Estimates from a network trained on simulations for possibly hypothetical materials:

With ML-r²SCAN shifted to the HSE06 gap, we obtain for RbTlCuF6 [No. 149] an optical birefringence (λ → ∞) of 0.064.